Estimates, from a fitted model

# ML-estimated photoelectric work function [eV]; ML-estimated volume per atom [Å³]; ML-estimated melting point T_m [kelvins]
Se0.08W0.92 4.53 16.0 2900
Mn₀.₆Cr₀.₄ 4.15 12.4 1500
SrMgRhF 2.83 19.7 1200
LiAu13 (Fm-3c) 5.00 16.8 1300
ZrS₁.₄Se₀.₆ 5.30 23 1600
P₀.₉₉Te₀.₀₁ 4.44 21 880
K5Si3 2.14 34 910
Y₀.₂₅Er₀.₇₅ 3.18 31 1600
CH₆NSiI₃ 4.74 19.1 480
Sc₃O₄ 3.44 11.5 2700
Bi0.76Sb0.24 4.34 34 600
Ba₀.₁Sn₀.₉Sb₂Te₄ 5.00 32 850
Cd₀.₄V₀.₆Se₂ 5.09 22 1100
monoclinic FePS₄ (C2/m, No. 12) 4.96 21 1000
YGe2 4.14 21 1400
ZnBr₂O₄ 5.61 15.7 590